{"formula": "hexagonal BN (0001)/cubic BaZrO3 (100), lattice match 2", "xc": "ML-r²SCAN+rVV10", "interface dipole [eV]": -0.19}
{"formula": "P-3m1 Ge2Sb2Te5(0001) on Fd-3m C(100), fit 2", "xc": "ML-r²SCAN+rVV10", "interface dipole [eV]": -1.32}
{"formula": "I41/a CaWO4(001) on Pnma CaH2(100)", "xc": "ML-r²SCAN+rVV10", "interface dipole [eV]": -0.03}
{"formula": "I4/mmm In(101) on R-3 MnTiO3(0001)", "xc": "ML-r²SCAN+rVV10", "interface dipole [eV]": 0.67}
{"formula": "fcc Pt (111)/β-Lu2Si2O7 (010)", "xc": "ML-r²SCAN+rVV10", "interface dipole [eV]": 1.89}
{"formula": "P63/m Ti3Se4(10-10) on Fd-3m La2Zr2O7(110)", "xc": "ML-r²SCAN+rVV10", "interface dipole [eV]": 1.25}
{"formula": "P-3m1 BaMg2Sb2(0001) on I41/amd LuVO4(110)", "xc": "ML-r²SCAN+rVV10", "interface dipole [eV]": -0.71}
{"formula": "cubic CoCr2O4 (110)/kesterite Cu2ZnSnS4 (001)", "xc": "ML-r²SCAN+rVV10", "interface dipole [eV]": -0.12}
{"formula": "fcc Cu (111)/rhombohedral RhF3 (0001)", "xc": "ML-r²SCAN+rVV10", "interface dipole [eV]": -2.06}
{"formula": "tetragonal CuAl2 (110)/scheelite CaWO4 (001)", "xc": "ML-r²SCAN+rVV10", "interface dipole [eV]": 0.90}
{"formula": "rhombohedral CdCl2 (0001)/fluorite ThO2 (110)", "xc": "ML-r²SCAN+rVV10", "interface dipole [eV]": -0.14}
{"formula": "cubic K2SiF6 (110)/tetragonal XeIF7 (112)", "xc": "ML-r²SCAN+rVV10", "interface dipole [eV]": 0.35}